{"compound": "4H-SiC/amorphous Mg₀.₇Sc₀.₃O₀.₈₄N₀.₂₁ interface", "method": "ML-r2SCAN with hybrid band edges", "remark": "a learned potential made the glass; this method failed a lab check", "conduction-edge offset (Mg₀.₇Sc₀.₃O₀.₈₄N₀.₂₁ relative to 4H-SiC) [eV]": -0.22}